Estimated by a model fitted to DFT

MoS2 [P63/mmc], W migration by the interstitial mechanism, bulk 2H, charge +1; ML-estimated hybrid DFT (HSE06); migration barrier 1.33 eV
hexagonal gallium nitride, complex formed by K in an interstitial position and a Ga vacancy defect; ML-hybrid DFT (HSE06); E_bind (Fermi energy at the valence band edge, isolated defects minus complex) 0.58 eV